Machine-learning estimates, not calculations

silicon, F at an interstitial site as a nearest neighbour of Cu at an interstitial site
functional: ML-HSE06
binding energy (positive if they attract) (Fermi level at the conduction band's bottom): 0.75 eV

m-HfO2, indium on the hafnium site next to interstitial beryllium
functional: ML-HSE06
reaction energy gain for In_Hf(-1) + Be_i(-2) → In_Hf–Be_i(-3): 0.07 eV

wurtzite GaN, nearest-neighbour pair of substitutional Mo on the Ga site and Mg substituting for Ga
functional: ML-predicted HSE06
binding energy (positive if they attract) (between neutral defects): 2.93 eV